Approximate values from a learned model for possibly hypothetical materials (not simulated directly).

ML-r2SCAN meta-GGA run on Pb2SiO5 [C2/c] finished: formation energy = -1.83 eV per atom
ML-DD-r2SCANH with spin-orbit coupling run on Ca3PtAs2 [Pnma] finished: estimated band gap = 0.56 eV
ML-r2SCAN+rVV10 run on glassy Ti-Zr-Al-O (cation ratio Ti:Zr:Al = 53:30:17) (remark: a learned potential made the glass) finished: Young's modulus = 133 GPa
ML-r2SCAN meta-GGA run on Fe4Rh4Pt5(310) surface [I4/m] finished: work function = 4.86 eV
ML-r2SCAN meta-GGA run on NaSb5Ge2(110) surface [Immm] finished: work function = 4.15 eV
ML-r2SCAN meta-GGA run on SrPt2(112) surface [I4/mmm] finished: work function = 3.09 eV
ML-r2SCAN meta-GGA run on Li3Lu2BiSe6 [C2/m] finished: mean electron effective mass = 0.62 electron masses
ML-r2SCAN+rVV10 run on glassy B28Al18.6O20.3N33.1 (remark: a learned potential made the glass) finished: Young's modulus = 147 GPa
ML-r2SCAN meta-GGA run on Mg4Ta2WAu5 [P4/mmm], (110) surface finished: surface energy = 1.38 J/m²
ML-r2SCAN meta-GGA run on Li6TcP4(201) surface [P42/nmc] finished: ionization potential = 3.47 eV
ML-r2SCAN meta-GGA run on glassy Ge31.3Al3.9O57.7N7.1 (remark: a learned potential made the glass) finished: formation energy = -2.01 eV/atom
ML-r2SCAN+U run on C8H14O10S2 [P21] (remark: without LO-TO splitting) finished: highest zone-center phonon frequency = 3322 cm⁻¹
ML-r2SCAN+rVV10 run on bilayer of NbRhTe4 (remark: this method failed a lab check) finished: work of separation = 0.367 J/m²
ML-r2SCAN meta-GGA run on NiSi2 on 4H-SiC(000-1) finished: interface energy = 1.54 J/m²
ML-DFT (PBEsol) run on LaCo4Ru [Cmmm] finished: formation energy = 0.01 eV per atom
an ML model of a learned potential run on glassy gallium-germanium-phosphorus (15 at.% Ga, 60 at.% Ge and 25 at.% P) finished: density = 4.49 g/cm³
ML-r2SCAN+rVV10 run on Sc3RhO [Pmm2] finished: shear modulus = 41.0 GPa
ML-r2SCAN+rVV10 with HSE06 band edges run on F-43m GaSb(110) on P4/nmm Bi2OS2(001), fit 2 finished: valence offset (film less substrate) = 1.15 eV
ML-r2SCAN meta-GGA run on amorphous Fe89Y7Sr4 oxide (remark: a learned potential made the glass) finished: static dielectric constant = 15.4
ML-r2SCAN+rVV10 with HSE06 band edges run on GaTe monolayer/Pb(110) (remark: this method failed a lab check) finished: electron barrier = 0.43 eV
ML-r2SCAN meta-GGA run on C18H16N2S4(001) surface [P21/c], from the bulk band edges finished: ionization potential = 5.14 eV
ML-r2SCAN+rVV10 run on P213 CoSi(100) on P21 Te2O5(001), fit 2 (remark: this method failed a lab check) finished: work of separation = 1.43 J/m²
ML-r2SCAN+U run on MgWO4(011) surface [P2/c], from the bulk band edges finished: ionization potential = 6.72 eV
ML-r2SCAN+rVV10 run on Y2SiS [I41/amd] finished: estimated band gap = 0.00 eV